Rough figures, taken from calculations and perturbed at random

Diffusion of O-site F via O vacancies in tetragonal O$_2$Zr (3+ charge state) was studied in approximate HSE06 (remark: The guest and the vacancy have formal charges of one sign, so they may repel, and be kept together only by the definition), where its 2D migration barrier in the (0 0 1) plane equals 0.73 eV. Zr hopping between interstitial positions in AlN (4+ charge state) was studied in approximate HSE06 (remark: In r2SCAN a form with the displaced host atom further from the guest, or the host further rearranged, lies up to 0.6 eV below the lowest compact form), where its 2D migration barrier in the (0 0 1) plane equals 1.79 eV. Within approximate HSE06, As hopping between interstitial positions in α-quartz O$_2$Si (1+ charge state, unpaired electrons: 2) (remark: The lowest form's or the saddle's largest moves, in the smaller cell and then in HSE06, add up to over 0.8 Å, so HSE06's value is less sure) is found to have a migration energy along [0 0 1] of 0.22 eV. Pt migration by the interstitial mechanism in HfZrO4 (Pc) (ordered ferroelectric, charge 0) was studied in approximate HSE06, where its migration energy along [1 0 0] equals 0.75 eV. Within approximate HSE06, H hopping between interstitial positions in GaN (1+ charge state) is found to have a 2D migration barrier in the (0 0 1) plane of 0.7 eV. Na hopping between interstitial positions in AsGa (1+ charge state) was studied in approximate r2SCAN, where its 3D migration barrier equals 1.06 eV. Ag hopping between interstitial positions in bulk 2H-S$_2$W (1+ charge state) was studied in approximate HSE06, where its 2D migration barrier in the (0 0 1) plane equals 0.5 eV. Ru migration by the interstitial mechanism in BN (F-43m) (zinc-blende, charge +2) was studied in approximate r2SCAN, where its 3D migration barrier equals 3.79 eV. Mo migration by the interstitial mechanism in CdTe (F-43m) (zinc-blende, charge +1, unpaired electrons: 5) was studied in approximate r2SCAN, where its 3D migration barrier equals 0.14 eV. Zr hopping between interstitial positions in orthorhombic F$_3$Y (2+ charge state, unpaired electrons: 2) was studied in approximate HSE06 (remark: If the spin changes on the way, to 0 unpaired electrons, the barrier in r2SCAN could be as low as 1.15 eV, or lower if opposite spins part; If the spin changes on the way, to 0 unpaired electrons, the barrier in HSE06 could be as low as 1.09 eV, or lower if opposite spins part), where its migration energy along [0 1 0] equals 1.63 eV. Within approximate r2SCAN, Pd hopping between interstitial positions in OZn (neutral charge state) is found to have a 3D migration barrier of 1.09 eV. Fe hopping between interstitial positions in monoclinic HfO$_2$ (3+ charge state, unpaired electrons: 3) was studied in approximate HSE06 (remark: If the spin changes on the way, to 5 unpaired electrons, the barrier in r2SCAN could be as low as 3.09 eV; If the spin changes on the way, to 5 unpaired electrons, the barrier in HSE06 could be as low as 2.86 eV), where its 3D migration barrier equals 3.49 eV. Within approximate r2SCAN, Zr hopping between interstitial positions in orthorhombic N$_2$OSi$_2$ (2+ charge state, unpaired electrons: 2) is found to have a migration energy along [0 0 1] of 1.32 eV. Si hopping between interstitial positions in bulk 2H-Se$_2$W (neutral charge state) was studied in approximate HSE06, where its 2D migration barrier in the (0 0 1) plane equals 2 eV. Ga hopping between interstitial positions in Ge (1+ charge state) was studied in approximate HSE06, where its 3D migration barrier equals 1.66 eV. Within approximate HSE06, In hopping between interstitial positions in ordered zinc-blende GeSi (1+ charge state) (remark: In r2SCAN the search met a form with two or more host atoms on other elements' sites, 1.3 eV under the path's top) is found to have a 3D migration barrier of 1.34 eV. S migration by the vacancy mechanism in C (Fd-3m) (diamond-cubic, on C's site, paired with a vacancy of C, charge 0) was studied in approximate r2SCAN (remark: The program warned of excitonic_instability at the lowest form or on the highest hop, so an electronic state may not be the lowest), where its 3D migration barrier equals 8.2 eV. Within approximate r2SCAN, diffusion of Ti-site In via Ti vacancies in rock-salt CTi (remark: The search reached its limit of time before it had tried every likely hop, so a lower path is likelier than usual; The C atoms round a vacancy of Ti can bond to each other in many ways, of which a search meets only some) is found to have a 3D migration barrier of 5.53 eV. Within approximate r2SCAN, Ta hopping between interstitial positions in zircon-type HfO$_4$Si (2+ charge state, unpaired electrons: 1) is found to have a migration energy along [0 0 1] of 0.17 eV. Within approximate r2SCAN, Cr hopping between interstitial positions in SeZn (1+ charge state, unpaired electrons: 5) is found to have a 3D migration barrier of 0.59 eV. Within approximate r2SCAN, Ru hopping between interstitial positions in TeZn (neutral charge state, unpaired electrons: 2) (remark: The search reached its limit of time before it had tried every likely hop, so a lower path is likelier than usual) is found to have a 3D migration barrier of 0.48 eV. Diffusion of Rh-site Al via Rh vacancies in Rh was studied in approximate r2SCAN, where its 3D migration barrier equals 1.49 eV.